A machine-learned model estimated all of the following values to approximate the stated functional; they are not calculations or measurements. Some random noise has been added.

System: a film of Au(111) on rutile-type RuO2(100) with 3/4 ML of Zr at the interface (remark: not checked against measurements); functional: ML-r2SCAN; relaxed work of separation (impurity left on the energetically preferred surface): about 1.14 J/m2.
Estimated work of separation for Hf(0001) deposited over H impurities at 6.0e14 cm⁻² on ZrO2(210) (polar orthorhombic hafnia structure) (remark: this method failed a lab check: a work of adhesion's change between two substrates) (ML-r2SCAN+rVV10): 1.73 J/m2.
The ML-r2SCAN interfacial work of separation for the interface between TiN(001) and Ti-ended 312 MAX-type Ti3SiC2(0001) containing C at 1/4 monolayer coverage (remark: not checked against measurements) is 1.8 J/m2.
For reference, the ML-r2SCAN relaxed separation work (lower of the values for leaving the impurity on the film or on the substrate) for TiAl(101) on HfO2(110) (polar orthorhombic hafnia structure) with Cl at an areal density of 8.9 nm^-2 trapped beneath the film (remark: not checked against measurements) is 0.6 J/m2.
Within the ML-r2SCAN+rVV10 approximation, the relaxed separation work (lower of the values for leaving the impurity on the film or on the substrate) for Pd(111)/rock salt-type BaO(001) with Zr at 1/3 monolayer coverage between film and substrate (remark: this method failed a lab check: a work of adhesion's change between two substrates) takes the value 1.54 J/m².
